ML-DFT (r2SCAN) predicts that amorphous Sb95Al5 oxide (remark: a learned potential made the glass) has a formation energy E_f of -1.8 eV/atom.
ML-DFT (r2SCAN) predicts that amorphous Si0.46Sc0.43Al0.11OxNy (N/(N+O) = 0.06) (remark: a learned potential made the glass) has a formation energy E_f of -3.1 eV/atom.
ML-r2SCAN+D3 predicts that amorphous Ge29Se11Si7Te53 (remark: a learned potential made the glass) has a formation energy E_f of 0.0 eV/atom.
ML-DFT (r2SCAN) predicts that amorphous La2O3-doped MgO (21.2 mol% La2O3) (remark: a learned potential made the glass) has a formation energy E_f of -3.0 eV/atom.
ML-r2SCAN+D3 predicts that amorphous Ga10Sb5Se8Si12Te65 (remark: a learned potential made the glass) has a formation energy E_f of -0.1 eV/atom.
ML-DFT (r2SCAN) gives amorphous Mg0.44Si0.31Sr0.25OxNy (N/(N+O) = 0.2) (remark: a learned potential made the glass) a formation energy E_f of -2.6 eV/atom.
ML-DFT (r2SCAN) predicts that amorphous Al2O3-TiO2-Ta2O5-SiO2 (27.2 mol% Al2O3, 10.9 mol% SiO2 and 8.8 mol% Ta2O5, balance TiO2) (remark: a learned potential made the glass) has a formation energy E_f of -3.0 eV/atom.
ML-DFT (r2SCAN) gives amorphous La48Si46Ta6 oxide (remark: a learned potential made the glass) a formation energy E_f of -3.4 eV/atom.
ML-r2SCAN+D3 predicts that amorphous As29S43Sb28 (remark: a learned potential made the glass) has a formation energy E_f of -0.1 eV/atom.
ML-DFT (r2SCAN) gives amorphous Ti56Al35Si9 oxide (remark: a learned potential made the glass) a formation energy E_f of -3.0 eV/atom.
ML-DFT (r2SCAN) gives amorphous Al2O3/La2O3-doped SiO2 (12.3 mol% Al2O3 and 10.4 mol% La2O3) (remark: a learned potential made the glass) a formation energy E_f of -3.1 eV/atom.
ML-r2SCAN+D3 gives amorphous Ge45Sb20Si23Se12 (remark: a learned potential made the glass) a formation energy E_f of 0.0 eV/atom.